cubic ordered In1.5Al0.5Cu(311) surface (space group Fd-3m, no. 227)
functional: ML-r2SCAN
surface formation energy: 0.8 J/m^2

Sc5Te6 (space group P-3m1), (20-21) surface
functional: ML-r2SCAN+rVV10
surface formation energy: 0.7 J/m^2